Machine-learning estimates, not calculations

When the V_Ga–V_Ga pair in gallium nitride (GaN) is calculated with ML-HSE, the pairing energy for V_Ga²⁻ + V_Ga⁻ → (V_Ga–V_Ga)³⁻ (positive means attraction) is 0.09 eV.

We ran estimated HSE on the V_O–Sc_Al pair in θ-alumina and found that its pairing energy for EF at the VBM (positive means attraction) is 0.17 eV.

When Li on Si's site next to P on Si's site in alpha-quartz SiO2 (P3221) is calculated with estimated HSE, the pairing energy for Li_Si⁺ + P_Si⁺ → (Li_Si–P_Si)²⁺ (positive means attraction) is 0.08 eV.

When the Mg_Hf–Fe_Hf pair in HZO (HfZrO4) (Pc, no. 7) (ordered alloy) is calculated with surrogate HSE, the pairing energy for EF at the CBM (positive means attraction) is -0.84 eV.

When the Cl_i–Li_La pair in rhombohedral lanthanum aluminate is calculated with ML-estimated HSE, the pairing energy for neutral defects (positive means attraction) is 3.51 eV.

We ran estimated HSE on the S_C–P_Si pair in β-silicon carbide and found that its pairing energy for P_Si⁺ + S_C²⁺ + 2 e⁻ → (P_Si–S_C)⁺ (positive means attraction) is -0.18 eV.

When the Sn_W–As_S pair in 2H-tungsten disulfide (P63/mmc, no. 194) is calculated with surrogate HSE, the pairing energy for As_S⁻ + Sn_W⁻ → (As_S–Sn_W)²⁻ (positive means attraction) is -0.35 eV.

We ran ML-HSE on the Ti_Si–Ga_N pair in β-silicon nitride and found that its pairing energy for Ga_N²⁻ + Ti_Si⁻ → (Ga_N–Ti_Si)³⁻ (positive means attraction) is -0.53 eV.

We ran ML-estimated HSE on the Li_Hf–Ca_Hf pair in monoclinic hafnium oxide and found that its pairing energy for neutral defects (positive means attraction) is 1.25 eV.

When the S_P–Ca_Ga pair in gallium phosphide (GaP) is calculated with surrogate HSE, the pairing energy for EF at the CBM (positive means attraction) is 0.77 eV.

We ran surrogate HSE on the N_i–V_Ga pair in β-gallium oxide and found that its pairing energy for V_Ga⁻ + N_i⁺ → (V_Ga–N_i)⁰ (positive means attraction) is 3.56 eV.

We ran surrogate HSE on As on O's site next to interstitial Mn in rutile SnO2 (P42/mnm) and found that its pairing energy for As_O⁺ + Mn_i³⁺ → (As_O–Mn_i)⁴⁺ (positive means attraction) is 0.21 eV.